Approximate values from a learned model for known or invented materials (not simulated directly)

Calculations on CaCuTi(AsO4)3 (R3c, #161) with ML-r2SCAN yield a gap slope with pressure of 35 meV/GPa.

Calculations on K3P6N11 (P4132, #213) with ML-r2SCAN yield a gap slope with pressure of 86 meV/GPa.

Calculations on NiFeNbO4Cl2 (Pm) with ML-r2SCAN+U yield a gap slope with pressure of -1 meV/GPa.

Calculations on Cd4ZnSe5 (R3m) with ML-r2SCAN+rVV10 yield a gap slope with pressure of 39 meV/GPa.

Calculations on Sr3VSi2S8 (P-3m1, #164) with ML-r2SCAN+U yield a gap slope with pressure of -26 meV/GPa.

With ML-r2SCAN+U+rVV10, we obtain for CdF3O10 (P-1, #2) a gap slope with pressure of -24 meV/GPa.

With ML-r2SCAN+U, we obtain for ZnBaF4 (P21/c) a gap slope with pressure of 32 meV/GPa.

With ML-r2SCAN, we obtain for Na2TiSiS5 (P4/nmm, #129) a gap slope with pressure of -18 meV/GPa.